Values estimated by a neural network for possibly hypothetical materials

According to ML-r2SCAN meta-GGA, ScBiAg2Se4 [P2/m] has a m_e* of 0.35 m_e. At the ML-r2SCAN+rVV10 with HSE06 band edges level, Fm-3m CaS(100) on C2/c Ba2ZnO3(001) shows a valence-band edge of CaS above that of Ba2ZnO3 of 0.99 eV.